## Mo2Nb2Sb2Ta [P2_13]
ML-r2SCAN results
electronic DOS g(E_F): 0.522 per eV per atom

## BaZnGe2Ir3Rh2 [I4/mmm]
ML-r2SCAN results
⟨ε_2^inter⟩ (800–2500 nm): 27.3

## AsAuS [Pnma]
ML-r2SCAN results
optical reflectivity R at 650 nm: 39.0 %

## Si4NiAs3Pd4 [Pm]
ML-r2SCAN results
volume-normalized absorption cross section of a small nanosphere in water (700–1350 nm): 5.17 μm²/μm³

## ZnSi2 [Pna21]
ML-r2SCAN results
vibrational Helmholtz free energy at 200 K: 33.7 meV per atom

## ordered SnAs0.2P0.8 [I-4]
ML-HSE06 results
net magnetization: 0.000 μB/atom

## Na5SF2 [Fmm2]
ML-r2SCAN results
optical reflectivity R at 650 nm: 19.6 %

## KGaO2 [I-42d]
ML-r2SCAN results
vibrational Helmholtz free energy at 600 K: -82 meV per atom

## Rh2Se2Y5 [Cmce]
ML-r2SCAN results
resistivity × MFP along the best axis: 30.8 ×10⁻¹⁶ Ω m²

## ordered YSn0.5Ge0.5P [F222]
ML-r2SCAN results
universal anisotropy: 0.34

## Cl3KMn [P4/mbm]
ML-r²SCAN+U shifted to the HSE06 gap results
constringence: 38.9

## At2GeSSr4 [P3c1]
ML-r²SCAN+rVV10 results
ρ: 5.05 g cm⁻³